ML estimates for known or invented materials (not simulated directly)

crystal  symmetry  case  functional  remark  result
HfRh3/c-BN(110) Schottky junction  -  -  ML-r2SCAN with HSE06 band edges  this method failed a lab check  electron Schottky barrier 3.0 eV
Ge2In2Sr (10-10)  P-3m1, #164  -  ML-RPBE  -  adsorption energy of atomic nitrogen at the GGA-RPBE level 1.0 eV
hafnium molybdate  P-31c, #163  Sc substitutional on Hf (Sc_{Hf})  ML-r2SCAN+rVV10 with HSE06 band edges  further charges may be stable  charge-state transition level (0/-1) referenced to the VBM 1.2 eV
amorphous Ga58Ge9Si33 (at.%)  -  -  ML-r2SCAN+rVV10  a learned potential made the glass  Young's modulus 89 GPa
amorphous Si0.58Ba0.17Mg0.14Y0.11O1.23N0.27  -  -  ML-r2SCAN  a learned potential made the glass  DC dielectric constant 10
TiTaN3  Amm2  -  ML-r2SCAN  -  E_form -1.4 eV per atom
Ca3Nb6O11  P-3m1, #164  Ca_Nb–Nb_Ca double antisite, charge: 0  ML-r2SCAN  -  energy required to interchange two atoms on nearby lattice sites 4.5 eV
BaGeSiZn2 (1 1 2)  I4mm, #107  -  ML-r2SCAN  -  surface energy per unit area 0.7 J m⁻²
CrGa3Ir4  P4/mmm, #123  -  ML-r2SCAN  -  E_form -0.4 eV per atom
C10H12Br6N4O  Fdd2, #43  -  ML-HSE06  -  estimated electronic band gap 4.3 eV
film of Ag(110) on AgTaF6(110)  -  -  ML-r2SCAN+rVV10 with HSE06 band edges  this method failed a lab check  electron Schottky barrier 2.5 eV
Br48Cs16Eu8FrRb7  P-1, #2  -  ML-r2SCAN+rVV10  -  average electron effective mass 20 m₀